| Formula | Space group | System | Theory | Remark | Result |
|---|---|---|---|---|---|
| NaSb3O8 | C2/c | - | ML-DFT-r2SCAN | - | bulk modulus B0 126 GPa |
| Al₃₂O₄₇ | No. 5 | - | ML-DFT-r2SCAN | - | shear modulus 135 GPa |
| Y₂ScN₃ | No. 164 | interstitial hydrogen atom | an ML model of the study of a defect (r2SCAN, against HSE06's band edges) | further charges may be stable | defect formation energy E_f (EF at midgap, most favorable chemical potentials) 0.4 eV |
| amorphous Si₀.₅Y₀.₅O₁.₅N₀.₁₇/GaSb interface | - | - | ML-r2SCAN with hybrid band edges | a learned potential made the glass; this method failed a lab check | ΔEc (barrier for electrons) 2.8 eV |